Machine-learning estimates for real and hypothetical materials (not calculations).

lead titanium oxide (Pb₂TiO₆) in C2/c by ML-r²SCAN → bulk modulus B 124 GPa